Estimated by a model fitted to DFT

At the surrogate r2SCAN+rVV10 level, Fm-3m Al(110) on Fm-3m Ir2P(100) shows a work of separation of 5.7 J/m².
At the surrogate r2SCAN+rVV10 level, orthorhombic TaNi$_{3}$ (010) deposited on antiperovskite Na$_{3}$OCl (110) (remark: this method failed a lab check: work of separation) shows a work of separation of 1.5 J/m².
According to surrogate r2SCAN+rVV10, P4/mbm V3B2(110) on I4/mmm HfH2(112) has a work of separation of 3.5 J/m².
At the surrogate r2SCAN+rVV10 level, cubic ScAl$_{3}$ (110) deposited on fcc Au (100) shows a work of separation of 3.3 J/m².
According to surrogate r2SCAN+rVV10, orthorhombic P$_{2}$O$_{5}$ (100) deposited on trigonal CaIr$_{2}$P$_{2}$ (10-10) has a work of separation of 0.6 J/m².
According to surrogate r2SCAN+rVV10, tetragonal MnIr (110) deposited on tetragonal CdSnP$_{2}$ (110) (remark: this method failed a lab check: work of separation) has a work of separation of 2.6 J/m².
According to surrogate r2SCAN+rVV10, cubic LiZn (111) deposited on cubic BeSe (110) (remark: this method failed a lab check: work of separation) has a work of separation of 0.7 J/m².
At the surrogate r2SCAN+rVV10 level, C2/m TaAs2(20-1) on P4/mbm Nb3B2(111) shows a work of separation of 3.8 J/m².
According to surrogate r2SCAN+rVV10, cubic NiMnSb (110) deposited on bcc Na (110) has a work of separation of 1.2 J/m².
According to surrogate r2SCAN+rVV10, TaN (11-20) (P-62m) deposited on tetragonal ThOTe (001) (remark: this method failed a lab check: work of separation) has a work of separation of 0.4 J/m².
According to surrogate r2SCAN+rVV10, fcc Pd (100) deposited on stannite Cu$_{2}$CdGeTe$_{4}$ (001) (remark: this method failed a lab check: work of separation) has a work of separation of 2.3 J/m².
According to surrogate r2SCAN+rVV10, cubic RuAl (110) deposited on cubic LaTe (100) has a work of separation of 2.1 J/m².
According to surrogate r2SCAN+rVV10, Pbcn W2C(101) on Fm-3m Rb2PtCl6(111) (remark: this method failed a lab check: work of separation) has a work of separation of 1.7 J/m².
According to surrogate r2SCAN+rVV10, hexagonal PdTe (10-11) deposited on orthorhombic RuB$_{2}$ (100) has a work of separation of 2.5 J/m².
At the surrogate r2SCAN+rVV10 level, monoclinic Bi$_{2}$In$_{4}$S$_{9}$ (100) deposited on cubic AlAs (110) shows a work of separation of 0.8 J/m².
At the surrogate r2SCAN+rVV10 level, Rh (001) bonded to Al$_{2}$SiO$_{5}$ (001) (remark: this method failed a lab check: a work of adhesion's change between two substrates) shows a work of separation of 1.2 J/m².
According to surrogate r2SCAN+rVV10, cubic YSe (100) deposited on tetragonal BaZrN$_{2}$ (001) (remark: this method failed a lab check: work of separation) has a work of separation of 1.3 J/m².
At the surrogate r2SCAN+rVV10 level, P63/mmc Ti3SiC2(10-12) on Pm-3m Ti3AlC(100) shows a work of separation of 3.8 J/m².
According to surrogate r2SCAN+rVV10, tetragonal Hf$_{2}$Ge (101) deposited on monoclinic ScAl$_{3}$N$_{4}$ (010) [wurtzite (11-20)] (remark: this method failed a lab check: work of separation) has a work of separation of 2.3 J/m².
At the surrogate r2SCAN+rVV10 level, oP$_{10}$-CrB$_{4}$ (101) deposited on cubic La (100) shows a work of separation of 3.6 J/m².
At the surrogate r2SCAN+rVV10 level, cubic MgS (100) deposited on rhombohedral Ge$_{4}$As$_{2}$Te$_{7}$ (0001) shows a work of separation of 0.3 J/m².
According to surrogate r2SCAN+rVV10, cubic TiC (100) deposited on rhombohedral RbTmO$_{2}$ (0001) (remark: this method failed a lab check: work of separation) has a work of separation of 0.3 J/m².
At the surrogate r2SCAN+rVV10 level, cubic NbO (100) deposited on cubic GaSb (110) (remark: this method failed a lab check: work of separation) shows a work of separation of 2.2 J/m².
According to surrogate r2SCAN+rVV10, AlB2-type YbSi$_{2}$ (11-20) deposited on tetragonal K$_{2}$MgH$_{4}$ (001) (remark: this method failed a lab check: work of separation) has a work of separation of 0.5 J/m².